Estimated by a model fitted to DFT

surrogate DFT-HSE06 predicts that a molybdenum–hafnium defect pair (Mo_Hf–Hf_i) in ferroelectric orthorhombic HfO2 has a binding energy (positive if they attract) (Mo_Hf(-1) + Hf_i(0) → Mo_Hf–Hf_i(-1)) of 2.21 eV.